Output of a DFT surrogate for known or invented materials (not first-principles results).

Calculations on the Mg$_3$Ag/ZrO$_2$ interface with ML-DFT (r2SCAN) (remark: a learned potential made the glass) yield a work of separation with slabs frozen at the interface geometry of 1.95 J/m².
With ML-DFT (r2SCAN), we obtain for the largely disordered ReTl/HfO$_2$ interface (remark: a learned potential made the glass) a work of separation with slabs frozen at the interface geometry of 0.59 J/m².
Calculations on largely disordered Sc3Ni on amorphous ZrO2 with 7 O/nm² between them with ML-DFT (r2SCAN) (remark: a learned potential made the glass) yield a work of separation with slabs frozen at the interface geometry of 4.20 J/m².
With ML-DFT (r2SCAN), we obtain for the Au$_3$Ni/Al$_2$O$_3$ interface (remark: a learned potential made the glass) a work of separation with slabs frozen at the interface geometry of 0.70 J/m².
With ML-DFT (r2SCAN), we obtain for the crystalline AuMo/HfO$_2$ interface, with 2 O/nm² at the interface (remark: a learned potential made the glass) a work of separation with slabs frozen at the interface geometry of 2.27 J/m².
Calculations on crystalline Hf3Pd on amorphous Al2O3 with ML-DFT (r2SCAN) (remark: a learned potential made the glass) yield a work of separation with slabs frozen at the interface geometry of 3.95 J/m².
With ML-DFT (r2SCAN), we obtain for the AlRh/HfO$_2$ interface (remark: a learned potential made the glass) a work of separation with slabs frozen at the interface geometry of 2.04 J/m².
With ML-DFT (r2SCAN), we obtain for the crystalline Nb$_3$W/Al$_2$O$_3$ interface, with 7 O/nm² at the interface (remark: a learned potential made the glass) a work of separation with slabs frozen at the interface geometry of 2.08 J/m².